Rough figures, taken from calculations and perturbed at random.

The entry for a pair made of Ta incorporated on the Hf sublattice and Sr incorporated on the Hf sublattice in ferroelectric orthorhombic HfO2 records the approximate HSE06 association energy (positive if bound) for neutral pair from neutral constituents as 4.11 eV.
When Ge on Si's site next to a vacancy of N in β-Si3N4 (P63/m) is treated with approximate HSE06, the association energy (positive if bound) for neutral pair from neutral constituents is 1.63 eV.
Note on a pair made of a H interstitial and Si incorporated on the Ge sublattice in quartz-type GeO2: association energy (positive if bound) for neutral pair from neutral constituents with approximate HSE06 is about 0.1 eV.
What does approximate HSE06 give for the association energy (positive if bound) for neutral pair from neutral constituents of a pair made of a F interstitial and Lu incorporated on the Hf sublattice in m-HfO2 (remark: Lu_Hf–F_i(0) can rearrange into a lower defect; the host may rearrange around Lu_Hf–F_i(0); Lu_Hf–F_i can rearrange into a lower defect; the host may rearrange around F_i(0); F_i can rearrange into a lower defect)? about 0.84 eV.
For the association energy (positive if bound) for neutral pair from neutral constituents for a pair made of interstitial Ga and Be incorporated on the Ga sublattice in β-Ga2O3 (C2/m) (remark: Be_Ga–Ga_i(+2) has rearranged away from the named sites), the approximate HSE06 value is 4.6 eV.
Density functional theory with approximate HSE06 puts the association energy (positive if bound) for neutral pair from neutral constituents for a pair made of a P-on-In antisite defect and a P-on-In antisite defect in InP at about 0.54 eV.
Estimated association energy (positive if bound) for neutral pair from neutral constituents for F on O's site next to F on O's site in alpha-SnO (P4/nmm) (approximate HSE06): about 0.3 eV.
For a pair made of Mg incorporated on the Al sublattice and Ca incorporated on the Al sublattice in alpha-Al2O3 (R-3c), the association energy (positive if bound) for neutral pair from neutral constituents expected from approximate HSE06 is 0.50 eV.
Approximate HSE06 association energy (positive if bound) for neutral pair from neutral constituents for a pair made of interstitial C and a Si-on-C antisite defect in 4H-SiC: 0.9 eV.
The predicted association energy (positive if bound) for neutral pair from neutral constituents for N on C's site next to Sc on Si's site in 4H-SiC (P63mc), using approximate HSE06, is about 4.43 eV.
Density functional theory with approximate HSE06 puts the association energy (positive if bound) for neutral pair from neutral constituents for a pair made of a F interstitial and a F interstitial in bixbyite In2O3 (Ia-3) (remark: F_i–F_i(0) can rearrange into a lower defect; F_i–F_i can rearrange into a lower defect; F_i can rearrange into a lower defect) at 0.61 eV.
Estimated association energy (positive if bound) for neutral pair from neutral constituents for C on Si's site next to a vacancy of Ge in zinc-blende SiGe (F-43m, an ordered alloy) (remark: C_Si–v_Ge(0) can rearrange into a lower defect; C_Si(0) can rearrange into a lower defect; v_Ge(0) can rearrange into a lower defect) (approximate HSE06): about 0.38 eV.
The association energy (positive if bound) for neutral pair from neutral constituents obtained with approximate HSE06 for a pair made of a F interstitial and C incorporated on the Si sublattice in low quartz (SiO2) (remark: C_Si–F_i(0) can rearrange into a lower defect; C_Si–F_i can rearrange into a lower defect; F_i can rearrange into a lower defect) is 0.80 eV.
Estimated association energy (positive if bound) for neutral pair from neutral constituents for a pair made of Zr incorporated on the In sublattice and Sn incorporated on the In sublattice in bixbyite In2O3 (Ia-3) (approximate HSE06): 0.2 eV.
With the approximate HSE06 functional, the association energy (positive if bound) for neutral pair from neutral constituents for a pair made of an O-site vacancy and Ge incorporated on the Al sublattice in α-Al2O3 (remark: Ge_Al–v_O can rearrange into a lower defect) works out to 2.04 eV.
